a-SiO₂/a-HfO₂ interface with Ta–Sm oxide interlayer (cation ratio 50:50) by ML-r²SCAN (remark: a learned potential made the glass; this method failed a lab check; the HfO2 is largely crystalline) => threshold shift -0.245 V
a-SiO₂/a-HfO₂ interface with Ga–Cs oxide interlayer (cation ratio 75:25) by ML-r²SCAN (remark: a learned potential made the glass; this method failed a lab check; the HfO2 is largely crystalline) => threshold shift -0.537 V
amorphous SiO2/HfO2 with an oxide layer of 50% Nb and 50% Pr by ML-r²SCAN (remark: a learned potential made the glass; this method failed a lab check; the HfO2 is largely crystalline) => threshold shift -0.338 V
a-SiO₂/a-HfO₂ interface with Nb–Li oxide interlayer (cation ratio 75:25) by ML-r²SCAN (remark: a learned potential made the glass; this method failed a lab check; the HfO2 is largely crystalline) => threshold shift -0.434 V
amorphous SiO2/HfO2 with an oxide layer of 75% Lu and 25% Hg by ML-r²SCAN (remark: a learned potential made the glass; this method failed a lab check; the HfO2 is largely crystalline) => threshold shift -0.539 V
a-SiO₂/a-HfO₂ interface with YbO_x interlayer (Yb dose 10.9×10¹⁴ cm⁻²) by ML-r²SCAN (remark: a learned potential made the glass; this method failed a lab check; the HfO2 is largely crystalline) => threshold shift -0.253 V
amorphous SiO2/HfO2 with an oxide layer of 50% Ac and 50% Nb by ML-r²SCAN (remark: a learned potential made the glass; this method failed a lab check; the HfO2 is largely crystalline) => threshold shift -0.388 V
a-SiO₂/a-HfO₂ interface with Ho–Pm oxide interlayer (cation ratio 75:25) by ML-r²SCAN (remark: a learned potential made the glass; this method failed a lab check; the HfO2 is largely crystalline) => threshold shift -0.395 V
(Ta,Sr)O_x-inserted amorphous SiO₂/HfO₂ at a cation dose of 3.6×10¹⁴ cm⁻² (50% Ta, 50% Sr) by ML-r²SCAN (remark: a learned potential made the glass; this method failed a lab check; the HfO2 is largely crystalline) => threshold shift -0.656 V
a-SiO₂/a-HfO₂ interface with Sr–Yb oxide interlayer (cation ratio 75:25) by ML-r²SCAN (remark: a learned potential made the glass; this method failed a lab check; the HfO2 is largely crystalline) => threshold shift -0.976 V
a-SiO₂/a-HfO₂ interface with Ac–Te oxide interlayer (cation ratio 50:50) by ML-r²SCAN (remark: a learned potential made the glass; this method failed a lab check; the HfO2 is largely crystalline) => threshold shift -0.660 V
(Lu,Mg)O_x-inserted amorphous SiO₂/HfO₂ at a cation dose of 10.9×10¹⁴ cm⁻² (50% Lu, 50% Mg) by ML-r²SCAN (remark: a learned potential made the glass; this method failed a lab check; the HfO2 is largely crystalline) => threshold shift -0.292 V
a-SiO₂/a-HfO₂ interface with P–Sr oxide interlayer (cation ratio 50:50) by ML-r²SCAN (remark: a learned potential made the glass; this method failed a lab check; the HfO2 is largely crystalline) => threshold shift -0.692 V
a-SiO₂/a-HfO₂ interface with Ac–Tb oxide interlayer (cation ratio 75:25) by ML-r²SCAN (remark: a learned potential made the glass; this method failed a lab check; the HfO2 is largely crystalline) => threshold shift -0.556 V
(Ce,Ta)O_x-inserted amorphous SiO₂/HfO₂ at a cation dose of 3.6×10¹⁴ cm⁻² (50% Ce, 50% Ta) by ML-r²SCAN (remark: a learned potential made the glass; this method failed a lab check; the HfO2 is largely crystalline) => threshold shift -0.438 V
amorphous SiO2/HfO2 with an oxide layer of 75% Sr and 25% Zr by ML-r²SCAN (remark: a learned potential made the glass; this method failed a lab check; the HfO2 is largely crystalline) => threshold shift -0.946 V
amorphous SiO2/HfO2 with an oxide layer of 75% Ta and 25% Sn by ML-r²SCAN (remark: a learned potential made the glass; this method failed a lab check; the HfO2 is largely crystalline) => threshold shift -0.218 V
a-SiO₂/a-HfO₂ interface with Sm–Mo oxide interlayer (cation ratio 50:50) by ML-r²SCAN (remark: a learned potential made the glass; this method failed a lab check; the HfO2 is largely crystalline) => threshold shift -0.324 V
a-SiO₂/a-HfO₂ interface with Be–Cs oxide interlayer (cation ratio 75:25) by ML-r²SCAN (remark: a learned potential made the glass; this method failed a lab check; the HfO2 is largely crystalline) => threshold shift -0.551 V
amorphous SiO2/HfO2 with an oxide layer of 50% Sr and 50% Lu by ML-r²SCAN (remark: a learned potential made the glass; this method failed a lab check; the HfO2 is largely crystalline) => threshold shift -0.745 V
amorphous SiO2/HfO2 with an oxide layer of 75% Tl and 25% P by ML-r²SCAN (remark: a learned potential made the glass; this method failed a lab check; the HfO2 is largely crystalline) => threshold shift -1.099 V
amorphous SiO2/HfO2 with an oxide layer of 75% Li and 25% Ac by ML-r²SCAN (remark: a learned potential made the glass; this method failed a lab check; the HfO2 is largely crystalline) => threshold shift -0.837 V
a-SiO₂/a-HfO₂ interface with B–Nb oxide interlayer (cation ratio 75:25) by ML-r²SCAN (remark: a learned potential made the glass; this method failed a lab check; the HfO2 is largely crystalline) => threshold shift -0.137 V
a-SiO₂/a-HfO₂ interface with Al–Sm oxide interlayer (cation ratio 50:50) by ML-r²SCAN (remark: a learned potential made the glass; this method failed a lab check; the HfO2 is largely crystalline) => threshold shift -0.253 V